Values estimated by a neural network:

When interstitial O in Cu4SiSnO8 (Pnma) is calculated with ML-r2SCAN with HSE06 band edges (remark: further charges may be stable), the (+/0) donor level above the valence band is 0.9 eV. When substitutional F on the S site (F_{S}) in RbBS₃ (P2₁/c) is calculated with ML-r2SCAN with HSE06 band edges (remark: further charges may be stable), the (+/0) donor level above the valence band is 1.2 eV. We ran ML-r2SCAN+rVV10 with HSE06 band edges on antisite Te on the Ca sublattice (Te_{Ca}) in CaSn₃Te₄ (I4̄3m) (remark: further charges may be stable) and found that its (+/0) donor level above the valence band is 0.1 eV. We ran ML-r2SCAN with HSE06 band edges on O vacancy in Cs3Zn2NbO6 (C2/m) (remark: further charges may be stable) and found that its (+/0) donor level above the valence band is 2.9 eV. We ran ML-r2SCAN+rVV10 with HSE06 band edges on substitutional Te on the Sb site (Te_{Sb}) in K₂AgSb (Cmcm) (remark: further charges may be stable) and found that its (+/0) donor level above the valence band is 1.6 eV. We ran ML-r2SCAN+rVV10 with HSE06 band edges on an O self-interstitial (Oᵢ) in Y₂Mg₂O₅ (R32) (remark: further charges may be stable) and found that its (+/0) donor level above the valence band is 0.6 eV. When substitutional La on the Hg site (La_{Hg}) in LiCuHgGeS₄ (I4̄) is calculated with ML-r2SCAN with HSE06 band edges (remark: further charges may be stable), the (+/0) donor level above the valence band is 1.7 eV. When substitutional N on the O site (N_{O}) in Sb₂O₃(SO₄)₂ (I4̄m2) is calculated with ML-HSE (remark: further charges may be stable), the (+/0) donor level above the valence band is 0.7 eV. We ran ML-HSE on substitutional Tb on the Na site (Tb_{Na}) in SrNaScSe₂S (Cmcm) (remark: further charges may be stable; 4f levels left out) and found that its (+/0) donor level above the valence band is 2.3 eV. We ran ML-r2SCAN with HSE06 band edges on substitutional In on the Cd site (In_{Cd}) in ordered CdSe₀.₈Te₀.₂ (R3m) (remark: further charges may be stable) and found that its (+/0) donor level above the valence band is 1.0 eV. When substitutional Mn on the In site (Mn_{In}) in ordered InAs₀.₅P₀.₅ (R3m) is calculated with ML-r2SCAN+rVV10 with HSE06 band edges (remark: further charges may be stable), the (+/0) donor level above the valence band is 0.1 eV. When substitutional Mg on the Cu site (Mg_{Cu}) in Cu₂HgGeS₄ (Pmn2₁) is calculated with ML-HSE (remark: further charges may be stable), the (+/0) donor level above the valence band is 1.2 eV. We ran ML-HSE on substitutional Ce on the Sc site (Ce_{Sc}) in ScF₃ (Pm3̄m) (remark: further charges may be stable) and found that its (+/0) donor level above the valence band is 4.6 eV. We ran ML-r2SCAN with HSE06 band edges on substitutional F on the O site (F_{O}) in Dy₄O₅S (P3̄m1) (remark: further charges may be stable; 4f levels left out) and found that its (+/0) donor level above the valence band is 4.1 eV. We ran ML-HSE on substitutional Li on the Mg site (Li_{Mg}) in K₂MgH₄ (I4/mmm) (remark: further charges may be stable) and found that its (+/0) donor level above the valence band is 1.0 eV. We ran ML-r2SCAN+rVV10 with HSE06 band edges on substitutional Tl on the Cd site (Tl_{Cd}) in CdS (F4̄3m) (remark: further charges may be stable) and found that its (+/0) donor level above the valence band is 2.0 eV. We ran ML-r2SCAN with HSE06 band edges on substitutional P on the Ge site (P_{Ge}) in LiInGe (F4̄3m) (remark: further charges may be stable) and found that its (+/0) donor level above the valence band is 0.2 eV. We ran ML-r2SCAN with HSE06 band edges on a Ta-site vacancy (V_{Ta}) in Ta₂Ni₃Se₈ (Pbam) (remark: further charges may be stable) and found that its (+/0) donor level above the valence band is 0.4 eV. We ran ML-DD-RSH-CAM on substitutional Er on the Cd site (Er_{Cd}) in ordered Hg₀.₅Cd₀.₅Se₀.₅Te₀.₅ (R3m) (remark: further charges may be stable; 4f levels left out) and found that its (+/0) donor level above the valence band is 0.5 eV. When Cd on Ag's site in AgCdGaTe3 (Cm) is calculated with ML-r2SCAN+rVV10 with HSE06 band edges (remark: further charges may be stable), the (+/0) donor level above the valence band is 0.8 eV. We ran ML-r2SCAN with HSE06 band edges on antisite P on the In sublattice (P_{In}) in ordered Ga₀.₅In₀.₅P (I4̄2d) (remark: further charges may be stable) and found that its (+/0) donor level above the valence band is 1.1 eV. We ran ML-HSE on substitutional F on the O site (F_{O}) in Lu₂WO₆ (P2₁2₁2₁) (remark: further charges may be stable) and found that its (+/0) donor level above the valence band is 4.0 eV. When Se on Th's site in Rb4ThSe4O16 (P41212) is calculated with ML-HSE (remark: further charges may be stable), the (+/0) donor level above the valence band is 1.2 eV. We ran ML-r2SCAN with HSE06 band edges on substitutional As on the O site (As_{O}) in CaO (P6₃/mmc) (remark: further charges may be stable) and found that its (+/0) donor level above the valence band is 1.9 eV. When H in an interstitial position (Hᵢ) in Be₂PdSe₃ (P4₂/mmc) is calculated with ML-HSE (remark: further charges may be stable), the (+/0) donor level above the valence band is 1.2 eV. When substitutional O on the N site (O_{N}) in Ca₅Ge₂N₆ (C2/c) is calculated with ML-HSE (remark: further charges may be stable), the (+/0) donor level above the valence band is 2.7 eV. When Fe on In's site in InP (P63mc) is calculated with ML-r2SCAN+rVV10 with HSE06 band edges (remark: further charges may be stable), the (+/0) donor level above the valence band is 0.0 eV. We ran ML-r2SCAN+rVV10 with HSE06 band edges on substitutional Fe on the Ni site (Fe_{Ni}) in La₃Nd₃Al₂Ni₂S₁₄ (C222₁) (remark: further charges may be stable; 4f levels left out) and found that its (+/0) donor level above the valence band is 1.3 eV. When N on O's site in Na4GeO4 (P-1) is calculated with ML-r2SCAN with HSE06 band edges (remark: further charges may be stable), the (+/0) donor level above the valence band is 1.3 eV. We ran ML-HSE on La on Ca's site in CaAl4O7 (C2/c) (remark: further charges may be stable) and found that its (+/0) donor level above the valence band is 5.7 eV. When substitutional In on the Cd site (In_{Cd}) in CdGa₄As₄Se (R3m) is calculated with ML-HSE (remark: further charges may be stable), the (+/0) donor level above the valence band is 1.1 eV. We ran ML-HSE on P on Si's site in SiS2 (P21/c) (remark: further charges may be stable) and found that its (+/0) donor level above the valence band is 2.6 eV.